Approximate values from a learned model for real and hypothetical materials (not calculations):

We ran ML-HSE06+D3 on K₂AuRuTe₂ in No. 115 and found that its estimated E_gap is 0.00 eV.
When Na₄Mg₄TeWO₁₂ in No. 146 is calculated with ML-HSE, the estimated E_gap is 4.66 eV.
When Rb₂Na₄Be₂Tl₃ZnCl₁₈ in No. 2 is calculated with ML-HSE, the estimated E_gap is 1.01 eV.
When Rb₃MgTiBr₉ in No. 162 is calculated with ML-HSE, the estimated E_gap is 2.61 eV.
When Ag₂HgSnO₄ in No. 82 is calculated with ML-evGW0, the estimated E_gap is 0.64 eV.
We ran ML-HSE on Bi4Co6O19 in R3 and found that its estimated E_gap is 1.03 eV.
When LiSn₂O₃(OH)₃ in No. 31 is calculated with ML-HSE, the estimated E_gap is 4.59 eV.
We ran ML-HSE on Ti₃NbTe₂ in No. 43 and found that its estimated E_gap is 0.00 eV.
We ran ML-G0W0 with spin-orbit coupling on BaSr₂(SiO₃)₂F₂ in No. 63 and found that its estimated E_gap is 7.90 eV.
When Sr3Po2Cl2 in R-3m is calculated with ML-HSE, the estimated E_gap is 2.68 eV.
We ran ML-HSE on TeSO5 in P-1 and found that its estimated E_gap is 4.88 eV.
We ran ML-HSE on La₂SrTiO₆ in No. 12 and found that its estimated E_gap is 4.79 eV.
We ran an ML model of an optimally tuned hybrid with spin-orbit coupling on Lu₂Ga₅Ge₂NO₁₃ in No. 12 and found that its estimated E_gap is 4.68 eV.
When BeB2O4 in P-1 is calculated with ML-HSE, the estimated E_gap is 9.70 eV.
We ran ML-DD-r2SCANH with spin-orbit coupling on Y₄Te₃Se₂S₂ in No. 12 and found that its estimated E_gap is 2.16 eV.
We ran ML-HSE on Li₂Mo₄O₉ in No. 165 and found that its estimated E_gap is 1.28 eV.